Rough figures, taken from calculations and perturbed at random

monoclinic HfO2, nearest-neighbour pair of a single F atom replacing O and substitutional Nb on the Hf site
functional: approximate HSE06
location of ε(+2/+1) above the valence band edge: 3.42 eV

alpha-GaN, Cd substituting for Ga with O substituting for N as its nearest neighbour
functional: approximate HSE06
binding energy for E_F pinned at mid-gap: 0.98 eV